# Output of a DFT surrogate for materials that may not exist (not calculations)

| Compound | Space group | System | Functional | Remark | Result |
|---|---|---|---|---|---|
| monolayer BiOBr supported on ZrSiSe | - | - | ML-r²SCAN+rVV10 with HSE06 band edges | this method failed a lab check | n-type Schottky barrier height 0.06 eV |
| a-La₀.₂₉P₀.₆₁S₀.₁ | - | - | ML-r²SCAN with HSE06's shift | a learned potential made the glass; this method failed a lab check | estimated band gap energy by the Tauc method 1.94 eV |
| Y4Ni3Pd | Pm | - | ML-r2SCAN meta-GGA | - | estimated electronic band gap 0.00 eV |
| MgSiN₂ (100)–Pb (001) interface | - | - | ML-r²SCAN+rVV10 | this method failed a lab check | work of separation W_sep 0.92 J/m^2 |
| Ba₅SrSiAg₂Te₂S₇ | C2/c, monoclinic | - | ML-r²SCAN+rVV10 | - | ΔHf -1.81 eV per atom |
| Ru₃Sr on an a-ZrO₂ substrate | - | - | ML-r2SCAN meta-GGA | a learned potential made the glass | work of separation W_sep without relaxation 2.42 J/m^2 |
| amorphous Ta43Ni29Li28 oxide | - | - | ML-r²SCAN with HSE06's shift | a learned potential made the glass; this method failed a lab check | estimated band gap energy by the Tauc method 4.62 eV |
| a-Ga₀.₁₄Sb₀.₂₆Se₀.₆ | - | - | ML-r2SCAN meta-GGA | a learned potential made the glass | ε(0) 22.7 |
| HfPd6Pb | P4/mmm | - | ML-r2SCAN meta-GGA | - | ΔHf -0.60 eV per atom |
| (110) AlZn₂AgTeS₃ surface | Pmn2₁, orthorhombic | - | ML-RPBE | - | energy of oxygen adsorption with the revised Perdew–Burke–Ernzerhof (RPBE) functional 1.21 eV |
| a-GeLaOxNy (Ge:La = 96:4, O:N = 71:29) | - | - | ML-r2SCAN meta-GGA | a learned potential made the glass | formation energy E_f -1.65 eV per atom |
| Eu₂GeSe₄ | P2₁/m, monoclinic | - | ML-HSE06 hybrid DFT | - | estimated electronic band gap 1.25 eV |
| LiZnCo2As4O14 | P1 | at 300 K | ML-r²SCAN+U | - | lattice thermal conductivity κ_pure of isotopically pure material 2.73 W m-1 K-1 |
| CaAgI3 | R-3 | - | ML-r²SCAN+D4 | - | rigidity modulus 6.5 GPa |
| amorphous B74Co26 oxide | - | - | ML-r2SCAN meta-GGA | a learned potential made the glass | ε(0) 5.40 |
| (112̄0) Fe₂P₂Ga surface | R3̄m, rhombohedral | - | ML-r2SCAN meta-GGA | - | energy of oxygen adsorption with the regularized-restored SCAN (r²SCAN) functional -0.45 eV |
| C11H16BrN | P21 | - | an ML model of an optimally tuned hybrid with spin-orbit coupling | - | estimated electronic band gap 6.45 eV |
| Ge₅Te₂O₈ | I4̄, tetragonal | - | ML-DD-r²SCANH with spin-orbit coupling | - | estimated electronic band gap 4.32 eV |
| monolayer PtTe₂ supported on TaSe₂ | - | - | ML-r²SCAN+rVV10 | - | ideal work of separation (unrelaxed) 0.34 J/m^2 |
| Zr₃H₅ | C2/m, monoclinic | - | ML-r2SCAN meta-GGA | - | bulk resistivity at room temperature 39.7 μΩ cm |
| W₂Ac₂O₇ | I4₁/a, tetragonal | - | ML-r²SCAN+U | - | mh 2.29 m_0 |
| LaZn₂Ta | P4/mmm, tetragonal | - | ML-r2SCAN meta-GGA | - | rigidity modulus 37.7 GPa |
| AlPdHfLi | C2/c, monoclinic | - | ML-r2SCAN meta-GGA | - | electron band mass 0.85 m_0 |
| Al₂Tb₃ | P4₂/mnm, tetragonal | - | ML-r2SCAN meta-GGA | - | ΔHf -0.39 eV per atom |